Surrogate-model predictions for materials that may not exist.

According to ML-r²SCAN+rVV10 with HSE06 band edges, Cu(001)/ZrO2(−111) (baddeleyite type) has a Schottky barrier Φ_n of 1.43 eV.

According to ML-r2SCAN, AuNi2Cu2Co (I4mm) has a formation energy from the elements of 0.06 eV atom⁻¹.